| crystal | theory | remark | work of separation [J/m²] |
|---|---|---|---|
| cubic V<sub>3</sub>Sn (100) grown on hexagonal PbI<sub>2</sub> (0001) [4H polytype] | ML-r2SCAN+rVV10 | this method failed a lab check | 0.77 |
| trigonal MgI<sub>2</sub> (0001) grown on rhombohedral BiAlO<sub>3</sub> (11-20) | ML-r2SCAN+rVV10 | this method failed a lab check | 0.26 |
| hexagonal NbN (10-11) grown on cubic Ge (111) | ML-r2SCAN+rVV10 | this method failed a lab check | 2.91 |
| orthorhombic MoO<sub>3</sub> (100) grown on hexagonal NbSi<sub>2</sub> (0001) | ML-r2SCAN+rVV10 | this method failed a lab check | 1.85 |
| Im-3m Na(110) on Pnma Sr3SiO(001), fit 2 | ML-r2SCAN+rVV10 | this method failed a lab check | 0.54 |
| P63mc CdS(11-20) on P-4m2 AlInAs2(100) [zincblende (110)] | ML-r2SCAN+rVV10 | this method failed a lab check | 1.08 |
| I4/mmm In(001) on Pm-3n Nb3Sn(111) | ML-r2SCAN+rVV10 | this method failed a lab check | 2.72 |
| hexagonal SrAg<sub>5</sub> (0001) grown on rhombohedral InSe (0001), lattice match 2 | ML-r2SCAN+rVV10 | this method failed a lab check | 0.68 |
| P4/mmm FePt(001) on Fm-3m LaH2(111) | ML-r2SCAN+rVV10 | this method failed a lab check | 2.69 |
| cubic YSe (100) grown on orthorhombic MoGe<sub>2</sub> (001) | ML-r2SCAN+rVV10 | this method failed a lab check | 2.02 |
| rhombohedral Sb (01-15) grown on orthorhombic SrCaSi (100) | ML-r2SCAN+rVV10 | this method failed a lab check | 0.96 |
| rhombohedral PdCoO<sub>2</sub> (0001) grown on cubic Ni (111) | ML-r2SCAN+rVV10 | this method failed a lab check | 4.90 |
| rhombohedral B (11-20) grown on monoclinic Pb<sub>2</sub>O<sub>3</sub> (10-1) | ML-r2SCAN+rVV10 | this method failed a lab check | 3.50 |
| rhombohedral Bi<sub>2</sub>Te<sub>2</sub>S (0001) grown on tetragonal Sr<sub>2</sub>ZnN<sub>2</sub> (001) | ML-r2SCAN+rVV10 | this method failed a lab check | 0.58 |
| cubic NaBr (100) grown on monoclinic LuNbO<sub>4</sub> (010) | ML-r2SCAN+rVV10 | this method failed a lab check | 0.51 |
| cubic Pt (111) grown on orthorhombic Rb<sub>2</sub>S<sub>3</sub> (110), lattice match 2 | ML-r2SCAN+rVV10 | this method failed a lab check | 1.20 |